ML estimates for known or invented materials (not simulated directly).

When VAuGa in C2/m is calculated with ML-r2SCAN (remark: without LO-TO splitting), the top optical phonon is 251 cm-1.
We ran ML-r2SCAN on Y11MoF36 in P1 (remark: without LO-TO splitting) and found that its top optical phonon is 553 cm-1.
We ran ML-r2SCAN on Fe21Sb4WO34 in I4/m (remark: without LO-TO splitting) and found that its top optical phonon is 691 cm-1.
When Ni4InSb12 in Im-3 is calculated with ML-r²SCAN+rVV10 (remark: without LO-TO splitting), the top optical phonon is 215 cm-1.